## Sr2YHfC4 (strontium yttrium hafnium carbide) (space group R-3)
ML-r2SCAN+rVV10 results
crystallographic density Dx: 5.64 g cm⁻³

## ZrPtAl5 intermetallic (space group P4/mmm)
ML-r²SCAN results
crystallographic density Dx: 5.81 g cm⁻³